# Output of a DFT surrogate for materials that may not exist (not simulated directly)

Calculations on the CuPd(110)/CaWO4(001) (scheelite structure) interface with ML-r2SCAN+rVV10 with HSE06 band edges yield a Schottky barrier to the conduction band of 1.5 eV. With ML-r2SCAN+rVV10 with HSE06 band edges, we obtain for Cr(110) on MgCO3(10−14) (calcite structure) a Schottky barrier to the conduction band of 2.3 eV. With ML-r2SCAN+rVV10 with HSE06 band edges, we obtain for the Al(001)/YTaO4(010) (M′-fergusonite structure) interface a Schottky barrier to the conduction band of 0.7 eV. Calculations on Pd(111) on Sr2TiO4(001) (K2NiF4 structure) with ML-r2SCAN+rVV10 with HSE06 band edges yield a Schottky barrier to the conduction band of 1.5 eV. With ML-r2SCAN+rVV10 with HSE06 band edges, we obtain for the Zr(0001)/CaWO4(112) (scheelite structure) interface a Schottky barrier to the conduction band of 1.0 eV. With ML-r2SCAN+rVV10 with HSE06 band edges, we obtain for Cu(111) on LiTaO3(11−20) (lithium niobate structure) a Schottky barrier to the conduction band of 1.3 eV. With ML-r2SCAN+rVV10 with HSE06 band edges, we obtain for the Ba(110)/Y2SiO5(001) (X2 oxyorthosilicate structure) interface a Schottky barrier to the conduction band of 1.7 eV. With ML-r2SCAN+rVV10 with HSE06 band edges, we obtain for the V(110)/SiO2(111) (α-cristobalite structure) interface a Schottky barrier to the conduction band of 3.7 eV. With ML-r2SCAN+rVV10 with HSE06 band edges, we obtain for the Au(111)/Ta3N5(110) (pseudobrookite structure) interface a Schottky barrier to the conduction band of 0.6 eV. With ML-r2SCAN+rVV10 with HSE06 band edges, we obtain for Pt(001) on CuAlO2(01−12) (delafossite structure) a Schottky barrier to the conduction band of 2.2 eV. Calculations on Rh(111) on MgO(110) (rock salt structure) with ML-r2SCAN+rVV10 with HSE06 band edges yield a Schottky barrier to the conduction band of 3.4 eV. With ML-r2SCAN+rVV10 with HSE06 band edges, we obtain for the CuZn(110)/CaZrO3(001) (orthorhombic perovskite structure) interface a Schottky barrier to the conduction band of 1.9 eV. Calculations on In(101) on Ca-ended CaSnO3(010) (orthorhombic perovskite structure) with ML-r2SCAN+rVV10 with HSE06 band edges yield a Schottky barrier to the conduction band of 0.4 eV. With ML-r2SCAN+rVV10 with HSE06 band edges, we obtain for the Rh(111)/Li-terminated LiAlO2(101) (γ-LiAlO2 structure) interface a Schottky barrier to the conduction band of 3.0 eV. With ML-r2SCAN+rVV10 with HSE06 band edges, we obtain for the TiN(001)/ZnGa2O4(001) (spinel structure) interface a Schottky barrier to the conduction band of 0.0 eV. With ML-r2SCAN+rVV10 with HSE06 band edges, we obtain for the In(101)/YAlO3(100) (orthorhombic perovskite structure) interface a Schottky barrier to the conduction band of 2.9 eV. Calculations on the Ru(0001)/Ti-terminated PbTiO3(100) (tetragonal perovskite structure) interface with ML-r2SCAN+rVV10 with HSE06 band edges yield a Schottky barrier to the conduction band of 0.8 eV. Calculations on the Ni(111)/SrO(110) (rock salt structure) interface with ML-r2SCAN+rVV10 with HSE06 band edges yield a Schottky barrier to the conduction band of 1.8 eV. With ML-r2SCAN+rVV10 with HSE06 band edges, we obtain for Rh(001) on LaOBr(001) (matlockite structure) a Schottky barrier to the conduction band of 1.7 eV. With ML-r2SCAN+rVV10 with HSE06 band edges, we obtain for the Ni(001)/YAlO3(100) (orthorhombic perovskite structure) interface a Schottky barrier to the conduction band of 3.3 eV. With ML-r2SCAN+rVV10 with HSE06 band edges, we obtain for the Bi(0001)/ZrO2(110) (polar orthorhombic hafnia structure) interface a Schottky barrier to the conduction band of 2.6 eV. With ML-r2SCAN+rVV10 with HSE06 band edges, we obtain for the CuZn(110)/LaAlO3(10−10) (rhombohedral perovskite structure) interface a Schottky barrier to the conduction band of 1.9 eV. With ML-r2SCAN+rVV10 with HSE06 band edges, we obtain for the In(101)/Na2O(111) (antifluorite structure) interface a Schottky barrier to the conduction band of 1.5 eV. With ML-r2SCAN+rVV10 with HSE06 band edges, we obtain for the Pt(001)/LiTaO3(11−20) (lithium niobate structure) interface a Schottky barrier to the conduction band of 2.0 eV.